Surrogate-model predictions

3C-SiC, nearest-neighbour pair of the B_C substitutional defect and the Te-on-Si substitution by ML-estimated HSE06 -> binding energy (positive if they attract) (between neutral defects) 3.37 eV
monoclinic ZrO2 in P21/c, Te on the O sublattice next to an extra Co atom between lattice sites by ML-HSE06 -> binding energy for Te_O(+4) + Co_i(+3) → Te_O–Co_i(+7) -1.56 eV
SiGe, ordered as zinc blende (the real alloy is random), single Na interstitial adjacent to substitutional Ga on the Ge site by estimated HSE06 -> pair binding energy (Ga_Ge(-1) + Na_i(+1) → Ga_Ge–Na_i(0)) 0.48 eV
zinc-blende InP in F-43m, Li atom occupying an In site next to Si replacing an In atom by ML-predicted HSE06 -> binding energy of the neutral pair 1.67 eV
zinc-blende GaAs in F-43m, Sr substituting for Ga beside a Ga_As substitution by ML-predicted HSE06 -> charge-conserving binding energy for Ga_As(-1) + Sr_Ga(-1) → Ga_As–Sr_Ga(-2) -0.08 eV
wurtzite GaN in P63mc, Br_N-V_N pair by ML-estimated HSE06 -> charge-conserving binding energy for Br_N(0) + v_N(0) → Br_N–v_N(0) 1.29 eV
InGaZnO4 in P2/m, first-neighbour pair formed by Si occupying one In site and a single F interstitial, an ordered alloy by ML-estimated HSE06 -> neutral complex dissociation energy 2.64 eV
anatase TiO2 in I41/amd, Mn_Ti-K_i pair by estimated HSE06 -> binding energy when E_F lies at mid-gap 0.08 eV
diamond cubic Si in Fd-3m, Zn on Si's site next to interstitial vanadium (V, which isn't a vacancy) by ML-estimated hybrid DFT (HSE06) -> binding energy (positive if they attract) (Fermi level at mid-gap) 1.96 eV
zinc-blende GaP in F-43m, single F atom replacing P directly beside Mo on the Ga sublattice by ML-estimated HSE06 -> binding energy (positive if they attract) (between neutral defects) 1.07 eV
β-Ga2O3, Fe_Ga-Mo_Ga pair by estimated HSE06 -> binding energy for all-neutral constituents 0.1 eV
diamond, nearest-neighbor pair of gallium at a carbon site and aluminum on the carbon site by ML-HSE06 -> binding energy evaluated at the conduction band's bottom -3.47 eV
h-BN, interstitial Mn atom and Y occupying one B site on neighbouring sites by ML-predicted HSE06 -> charge-neutral pair binding energy 1.46 eV
HfO2 in Pca21, Li atom occupying a Hf site paired with Mo substituting for Hf by ML-predicted HSE06 -> binding energy for Li_Hf(+1) + Mo_Hf(+2) → Li_Hf–Mo_Hf(+3) 0.06 eV
cubic BAs in F-43m, complex of the Fe-on-B substitution and substitutional Cd on the B site at nearest-neighbour separation by surrogate HSE06 -> binding energy when E_F lies at mid-gap 0.06 eV
alpha-quartz SiO2, complex of substitutional Sc on the Si sublattice and an extra, interstitial Be atom by ML-predicted HSE06 -> binding energy (positive if they attract) (Sc_Si(-1) + Be_i(0) → Sc_Si–Be_i(-1)) 0.57 eV
wurtzite ZnO in P63mc, interstitial F beside a F_i interstitial by surrogate HSE06 -> binding energy (positive if they attract) (F_i(0) + F_i(0) → F_i–F_i(0)) 1.67 eV
HfZrO4 in Pc, single N atom replacing O as a nearest neighbour of In on the Hf sublattice, an ordered alloy by estimated HSE06 -> energy lowering upon pairing, In_Hf(-1) + N_O(+1) → In_Hf–N_O(0) 0.48 eV
theta-Al2O3 in C2/m, F on the O site next to substitutional Mo on the Al sublattice by ML-predicted HSE06 -> pair binding energy for a Fermi level at the valence band's top -1.54 eV
orthorhombic Si2N2O, Zr on Si's site next to interstitial Li by ML-HSE06 -> fixed-charge binding energy (q = -1) 1.51 eV
fluorite CeO2, P on O's site next to Sc on Ce's site by ML-predicted HSE06 -> binding energy (positive if they attract) (P_O(+1) + Sc_Ce(-1) → P_O–Sc_Ce(0)) 1.21 eV
w-AlN, Co at an interstitial site immediately neighbouring the Ge-on-Al substitution by ML-predicted HSE06 -> binding energy for Ge_Al(-1) + Co_i(-1) → Ge_Al–Co_i(-2) 0.92 eV
antiferrodistortive SrTiO3, As on Sr's site next to La on Sr's site by ML-HSE06 -> binding energy (positive if they attract) (Fermi level at the conduction band's bottom) 0.12 eV
bixbyite Y2O3, nearest-neighbour configuration of substitutional Li on the Y site and an interstitial K atom by surrogate HSE06 -> binding energy, neutral complex from neutral partners 5.43 eV